Values estimated by a neural network for known or invented materials (not calculations):

Cs4BiS3 (#65) by ML-r2SCAN -> interband contribution to ε2 at 1.25 eV 0.30
TaWAs4 (#12) by ML-r2SCAN -> interband contribution to ε2 at 1.25 eV 16
Tb2Y4Ga6Ge6C3 (#2) by ML-r2SCAN -> interband contribution to ε2 at 1.25 eV 26
Ba2Au3CrBi4 (#115) by ML-r2SCAN+rVV10 -> interband contribution to ε2 at 1.25 eV 17
Y19Zn3CuPt7 (#21) by ML-r2SCAN -> interband contribution to ε2 at 1.25 eV 30
Zn2InAl6 (#12) by ML-r2SCAN -> interband contribution to ε2 at 1.25 eV 49
Sr2Mg3Ir (#166) by ML-r2SCAN -> interband contribution to ε2 at 1.25 eV 23
Ta14AuS2 (#139) by ML-r2SCAN -> interband contribution to ε2 at 1.25 eV 36
CaAgIn (#189) by ML-r2SCAN -> interband contribution to ε2 at 1.25 eV 26
GeGaIr4 (Cmmm) by ML-r2SCAN -> interband contribution to ε2 at 1.25 eV 28
YTi2Rh4Po (#166) by ML-r2SCAN -> interband contribution to ε2 at 1.25 eV 27
Sc2AsS (R-3m) by ML-r2SCAN+rVV10 -> interband contribution to ε2 at 1.25 eV 1.8